Surrogate-model predictions

When Pm-3m LaCd(111) on Pm-3m NbRh3(111) is calculated with ML-estimated r2SCAN+rVV10, the work of separation (WoS) is 3.4 J m⁻².

When PtSb (10-10)/AlAs (110) is calculated with ML-estimated r2SCAN+rVV10 (remark: this method failed a lab check: work of separation), the work of separation (WoS) is 1.4 J m⁻².

When I4/mmm In(110) on P-3m1 Sc2C(0001) is calculated with ML-estimated r2SCAN+rVV10, the work of separation (WoS) is 2.3 J m⁻².

When YB6 (110)/Sr2Nb2O7 (010) is calculated with ML-estimated r2SCAN+rVV10 (remark: this method failed a lab check: work of separation), the work of separation (WoS) is 2 J m⁻².

When ScAlN2 (010) [wurtzite (10-10)]/Ga2AsP (100) [zincblende (110)] is calculated with ML-estimated r2SCAN+rVV10, the work of separation (WoS) is 1.3 J m⁻².

When P63/mmc Os(10-11) on P-4m2 AlInP2(112) [zincblende (110)] is calculated with ML-estimated r2SCAN+rVV10 (remark: this method failed a lab check: work of separation), the work of separation (WoS) is 3.4 J m⁻².

We ran ML-estimated r2SCAN+rVV10 on ZrRu (111)/Co2MnAl (100) and found that its work of separation (WoS) is 4.4 J m⁻².

When TiO2 (110) [P4_2/mnm]/ZnF2 (100) is calculated with ML-estimated r2SCAN+rVV10, the work of separation (WoS) is 1 J m⁻².

We ran ML-estimated r2SCAN+rVV10 on the Ce (001)–Ti-ended CaTiO3 (010) interface (remark: this method failed a lab check: a work of adhesion's change between two substrates) and found that its interfacial cleavage energy is 2.3 J m⁻².

When Ge (100)/FeGa3 (001) is calculated with ML-estimated r2SCAN+rVV10, the work of separation (WoS) is 2.1 J m⁻².

When Im-3m Cr(111) on P-3m1 HfS2(0001) is calculated with ML-estimated r2SCAN+rVV10 (remark: this method failed a lab check: work of separation), the work of separation (WoS) is 1.5 J m⁻².

When Mg (0001)/Nb2GaC (0001) is calculated with ML-estimated r2SCAN+rVV10, the work of separation (WoS) is 3.3 J m⁻².

We ran ML-estimated r2SCAN+rVV10 on Ir4Si5 (10-1)/NbTe2 (20-1) and found that its work of separation (WoS) is 1.1 J m⁻².

We ran ML-estimated r2SCAN+rVV10 on ferroelectric orthorhombic HfO2 (110)/Cs2PbCl6 (100) and found that its work of separation (WoS) is 0.4 J m⁻².

When the Ir (001)–VSi2 (11−21) interface is calculated with ML-estimated r2SCAN+rVV10 (remark: this method has passed no lab check, and failed one on pairs that react), the interfacial cleavage energy is 5.1 J m⁻².

When NbGa3 (101)/LiGa (110) is calculated with ML-estimated r2SCAN+rVV10, the work of separation (WoS) is 2.1 J m⁻².

We ran ML-estimated r2SCAN+rVV10 on MoC (10-10)/CaZn2P2 (0001) (remark: this method failed a lab check: work of separation) and found that its work of separation (WoS) is 1.5 J m⁻².

We ran ML-estimated r2SCAN+rVV10 on Ru (0001)/Bi2MgO6 (101) (remark: this method failed a lab check: work of separation) and found that its work of separation (WoS) is 3.9 J m⁻².

We ran ML-estimated r2SCAN+rVV10 on LiI (100)/RbMnF3 (100) and found that its work of separation (WoS) is 0.6 J m⁻².

We ran ML-estimated r2SCAN+rVV10 on Y2BiO2 (001)/SrS (100) (remark: this method failed a lab check: work of separation) and found that its work of separation (WoS) is 0.5 J m⁻².

When P6/mmm NbB2(0001) on Pnma YAlO3(110) is calculated with ML-estimated r2SCAN+rVV10 (remark: this method failed a lab check: work of separation), the work of separation (WoS) is 2.2 J m⁻².

We ran ML-estimated r2SCAN+rVV10 on SnO2 (101)/KInTe2 (211) and found that its work of separation (WoS) is 0.9 J m⁻².

We ran ML-estimated r2SCAN+rVV10 on Ga (111)/TiH2 (101) and found that its work of separation (WoS) is 1.6 J m⁻².

We ran ML-estimated r2SCAN+rVV10 on SrO (100)/Cs2PbCl6 (100) and found that its work of separation (WoS) is 0.2 J m⁻².

When Ta2Si (211)/LaB6 (111) is calculated with ML-estimated r2SCAN+rVV10, the work of separation (WoS) is 2.8 J m⁻².

When hexagonal NbN (10-10)/CaSe (100) is calculated with ML-estimated r2SCAN+rVV10 (remark: this method failed a lab check: work of separation), the work of separation (WoS) is 0.6 J m⁻².

We ran ML-estimated r2SCAN+rVV10 on ZrB12 (111)/HoTl (111) and found that its work of separation (WoS) is 3.7 J m⁻².

We ran ML-estimated r2SCAN+rVV10 on the Co (0001)–ZrSi2 (001) interface (remark: this method has passed no lab check, and failed one on pairs that react) and found that its interfacial cleavage energy is 3.6 J m⁻².

We ran ML-estimated r2SCAN+rVV10 on LaCuO3 (11-20)/CuInS2 (110) (remark: this method failed a lab check: work of separation) and found that its work of separation (WoS) is 1.4 J m⁻².

When Nb3S4 (11-20)/NbB2 (11-20) is calculated with ML-estimated r2SCAN+rVV10, the work of separation (WoS) is 1.8 J m⁻².

We ran ML-estimated r2SCAN+rVV10 on Pm-3m RuAl(100) on Pnma Ru2Si(010) and found that its work of separation (WoS) is 5.2 J m⁻².

When Hf2Ge (112)/Pt2Te3 (0001) is calculated with ML-estimated r2SCAN+rVV10, the work of separation (WoS) is 1.9 J m⁻².